ML estimates for materials that may not exist (not first-principles results)

crystal & symmetry & method & predicted bandgap [eV] \\
\hline
CaPb2O4 & Imma & ML-DFT-HSE06 & 1.83 \\